# Neural-network predictions for real and hypothetical materials

Mo(110) on LaGaO3(100) (orthorhombic perovskite structure)
functional: ML-r2SCAN+rVV10 with HSE06 band edges
Schottky barrier to the conduction band: 1.53 eV

As4 Cs2 Li2 Np1 Se4 Si1 (P23)
functional: ML-r2SCAN+rVV10
valence-band hole effective mass: 7.1 mₑ

CuAu(101) on hafnium oxide (100) (polar orthorhombic hafnia type)
functional: ML-r2SCAN+rVV10 with HSE06 band edges
Schottky barrier to the conduction band: 2.03 eV

Gd7 La1 O24 Y8(001) (Cm)
functional: ML-r²SCAN
surface formation energy: 1.25 J m-2

Sb1 Th1 Tm1 (I4/mmm)
functional: ML-r²SCAN
modulus of elasticity in shear: 35.7 GPa

Ba2S3 (I41md), (001) surface
functional: ML-r2SCAN+rVV10
surface formation energy: 0.47 J m-2

V3Ge on silicon(100)
functional: ML-r2SCAN with HSE06 band edges
remark: this method failed a lab check
Schottky barrier to the conduction band: 0.45 eV

SnGeSi2 (P2/m), (001) surface
functional: ML-r²SCAN
surface formation energy: 0.87 J m-2

Cu1 Mg1 N2 Sr1 (Imm2)
functional: ML-r2SCAN+rVV10
modulus of elasticity in shear: 49 GPa

kamiokite (Fe2Mo3O8), (10-10) facet, from the bulk band edges
functional: ML-r2SCAN+U
VBM depth below vacuum: 5.53 eV

Li5AlO4 (Pbca), F on O's site, in the growth that favours it most
functional: ML-r2SCAN with HSE06 band edges
remark: further charges may be stable
formation energy for EF in the middle of the band gap: -0.04 eV

Fm-3m InTe(111) on P63/mmc WS2(0001)
functional: ML-r2SCAN+rVV10
remark: this method failed a lab check
interfacial work of separation: 0.32 J m-2

Ag1 Cu1 In3 Pd1 Y3 (P-6)
functional: ML-r²SCAN
bulk elastic modulus: 85 GPa

IrSiS (P21/c), Ir vacancy
functional: ML-r2SCAN with HSE06 band edges
remark: further charges may be stable
(+/0) defect level above the top of the valence band: 0.78 eV

Al1 K1 O6 Te2 (R3)
functional: ML-HSE06+D3
estimated bandgap energy: 4.51 eV

nickel arsenide on 4H-SiC(000-1)
functional: ML-r²SCAN
specific interfacial energy: 1.47 J m-2

xenon(100) grown on silicon(110)
functional: ML-r2SCAN+rVV10 with HSE06 band edges
barrier height for holes going from the film to the substrate: -2.94 eV

bcc calcium, isolated La impurity
functional: ML-r²SCAN
solution enthalpy referenced to the pure solute element: 0.65 eV

interface of Ga0.6875In0.3125N with Ga0.25Al0.75N on a (0001) In0.3125Ga0.6875N substrate
functional: ML-HSE06 with spin–orbit coupling
remark: this method failed a lab check
barrier height for holes going from the first layer to the second layer: 0.44 eV

Cu2 Nb2 S7(101) (Fdd2)
functional: ML-r²SCAN
VBM depth below vacuum: 5.75 eV

Gd3Ir2Te (Pmn21), (010) surface
functional: ML-BEEF-vdW, on RPBE's structures
E_ads(H) from BEEF-vdW: -0.63 eV

Ca3Cu3(AsO4)4 (P21/c)
functional: ML-PBE0
remark: without LO-TO splitting
highest optical phonon frequency at Γ: 920 cm-1

Nb2CS2/1L-ZrNCl contact
functional: ML-r2SCAN+rVV10 with HSE06 band edges
remark: this method failed a lab check
Schottky barrier to the conduction band: 1.11 eV

Fe1 Mn1 O6 Sc2 (R3m), neutral O monovacancy (V(O)), O-rich chemical potentials
functional: ML-r2SCAN+U
defect formation enthalpy ΔHf: 4.02 eV